# A fitted model's guesses for materials that may not exist (not simulated directly)

compound	method	remark	barrier height ΦBn [eV]
MnGa(001)/scandium fluoride (100) stack	ML-r2SCAN+rVV10 with HSE06 band edges	this method failed a lab check	1.88
Y₃Ge₅(011)/strontium pyroniobate (010) stack	ML-r2SCAN+rVV10 with HSE06 band edges	this method failed a lab check	0.05
ZrIr₃(110)/Sr₄As₂O(101) stack	ML-r2SCAN+rVV10 with HSE06 band edges	this method failed a lab check	0.45
cobalt aluminide (110)/Sr₃SiO(010) stack	ML-r2SCAN+rVV10 with HSE06 band edges	this method failed a lab check	0.91
α-W(110)/cobalt(II) sulfide (110) [F4̄3m] stack	ML-r2SCAN+rVV10 with HSE06 band edges	this method failed a lab check	0.73
PtCoO₂(0001)/Ba₂ZnO₃(001) stack	ML-r2SCAN+rVV10 with HSE06 band edges	this method failed a lab check	2.11
magnesium(0001)/lanthanum scandate (100) stack	ML-r2SCAN+rVV10 with HSE06 band edges	this method failed a lab check	1.47
aluminum(110)/Ba₂ZrS₄(001) stack	ML-r2SCAN+rVV10 with HSE06 band edges	this method failed a lab check	-0.73
neodymium monotelluride (100)/Cu₂MgSiSe₄(010) stack	ML-r2SCAN+rVV10 with HSE06 band edges	this method failed a lab check; 4f levels left out	0.37
FeAl₆(001)/Ga₂AsP(001) [zincblende (100)] stack	ML-r2SCAN+rVV10 with HSE06 band edges	this method failed a lab check	1.11
thulium(101̄0)/Ba₃As₂O₈(0001) stack	ML-r2SCAN+rVV10 with HSE06 band edges	this method failed a lab check; 4f levels left out	0.66
Pm-3m Fe4N(100) on P63mc CdS(10-10)	ML-r2SCAN+rVV10 with HSE06 band edges	this method failed a lab check	0.25
BaNbO₃(111)/Ba₃Nb₂O₈(0001) stack	ML-r2SCAN+rVV10 with HSE06 band edges	this method failed a lab check	0.68
nickel subsulfide (101̄1)/hexagonal molybdenum disulfide (0001) stack	ML-r2SCAN+rVV10 with HSE06 band edges	this method failed a lab check	0.51
gold(110)/titanium triselenide (001) [P2₁/m] stack, coincidence cell 2	ML-r2SCAN+rVV10 with HSE06 band edges	this method failed a lab check	0.24
Pm-3m ErMg(100) on C2/m GaTe(20-1)	ML-r2SCAN+rVV10 with HSE06 band edges	this method failed a lab check; 4f levels left out	1.20
platinum(100)/rhombohedral molybdenum disulfide (0001) stack	ML-r2SCAN+rVV10 with HSE06 band edges	this method failed a lab check	0.78
NbRh₃(100)/sodium bromide (100) stack	ML-r2SCAN+rVV10 with HSE06 band edges	this method failed a lab check	1.19
calcium(111)/palladium sulfide (100) [P4₂/mbc] stack	ML-r2SCAN+rVV10 with HSE06 band edges	this method failed a lab check	0.01
Pm-3m SrHg(110) on R-3m CdCl2(0001), fit 2	ML-r2SCAN+rVV10 with HSE06 band edges	this method failed a lab check	0.14
silver subfluoride (101̄0)/indium germanate (010) stack	ML-r2SCAN+rVV10 with HSE06 band edges	this method failed a lab check	0.93
MgAg(111)/Rb₂Se₃(010) stack	ML-r2SCAN+rVV10 with HSE06 band edges	this method failed a lab check	0.20
Fm-3m ThSe(100) on F-43m CdTe(110)	ML-r2SCAN+rVV10 with HSE06 band edges	this method failed a lab check	0.09
Fd-3m TiW(111) [bcc (111)] on P63/m Ca5P3O12F(0001)	ML-r2SCAN+rVV10 with HSE06 band edges	this method failed a lab check	2.56
ruthenium dioxide (100)/Gd₃BiO₃(100) stack	ML-r2SCAN+rVV10 with HSE06 band edges	this method failed a lab check; 4f levels left out	1.22
iridium(110)/zinc telluride (110) stack	ML-r2SCAN+rVV10 with HSE06 band edges	this method failed a lab check	1.03
PtSn(101̄1)/SrCaGe(001) stack	ML-r2SCAN+rVV10 with HSE06 band edges	this method failed a lab check	0.64
TiW(100) [bcc (100)]/aluminum phosphide (100) stack, coincidence cell 2	ML-r2SCAN+rVV10 with HSE06 band edges	this method failed a lab check	0.75
ZrIr₃(100)/gadolinium vanadate (110) stack	ML-r2SCAN+rVV10 with HSE06 band edges	this method failed a lab check; 4f levels left out	0.55
Fd-3m YIr2(110) on I41/amd GdVO4(110)	ML-r2SCAN+rVV10 with HSE06 band edges	this method failed a lab check; 4f levels left out	0.50
nickel monoaluminide (110)/cubic germanium telluride (100) stack	ML-r2SCAN+rVV10 with HSE06 band edges	this method failed a lab check	0.38
molybdenum mononitride (101̄0)/LiAlSi(110) stack	ML-r2SCAN+rVV10 with HSE06 band edges	this method failed a lab check	0.14